Machine-learning estimates, not calculations

Crystal	Space group	Case	Method	Remark	Result
4H-SiC	P63mc	P_C–Mg_C pair	ML-estimated HSE06	shallow levels aren't counted	transition level above valence band (+2/+1) 0.65 eV
monoclinic HfO2	P21/c	Li_i–O_Hf pair	ML-estimated HSE06	shallow levels aren't counted	transition level above valence band (+3/+2) 0.71 eV